Sr2AgRh3 in Cm, No. 8 by ML-r²SCAN -> lowest free-carrier plasma energy 1.63 eV
BaNi in P6_3/mmc, No. 194 by ML-r²SCAN -> lowest free-carrier plasma energy 1.86 eV
Pd2Te3 in C2/m, No. 12 by ML-r2SCAN+rVV10 -> lowest free-carrier plasma energy 3.46 eV
Y2CuAuGa4 in Amm2 by ML-r²SCAN -> lowest free-carrier plasma energy 3.03 eV
Sc2WCo9 in P4/mmm by ML-r²SCAN -> lowest free-carrier plasma energy 2.77 eV
CoMnGa4 in P-31m, No. 162 by ML-r²SCAN -> lowest free-carrier plasma energy 2.82 eV
Sr3Au2 in P4/mbm, No. 127 by ML-r²SCAN -> lowest free-carrier plasma energy 2.63 eV
La4Pt3Al16 in P4/mmm, No. 123 by ML-r²SCAN -> lowest free-carrier plasma energy 1.72 eV
MnZrGe2 in P4/mmm by ML-r²SCAN -> lowest free-carrier plasma energy 2.97 eV
PdNbGe in P4/nmm, No. 129 by ML-r²SCAN -> lowest free-carrier plasma energy 3.14 eV
Mg4Ti3InPd15 in P4/mmm, No. 123 by ML-r²SCAN -> lowest free-carrier plasma energy 2.49 eV
VIr2Zn in P4/mmm, No. 123 by ML-r²SCAN -> lowest free-carrier plasma energy 5.45 eV
La6CoAs2 in P-62m, No. 189 by ML-r2SCAN+rVV10 -> lowest free-carrier plasma energy 1.75 eV
PtSCl in P-4, No. 81 by ML-r2SCAN+rVV10 -> lowest free-carrier plasma energy 0.45 eV
IrGa3 in P42/mnm by ML-r²SCAN -> lowest free-carrier plasma energy 1.58 eV
Nb4PtW4Au3 in Pmm2, No. 25 by ML-r²SCAN -> lowest free-carrier plasma energy 2.51 eV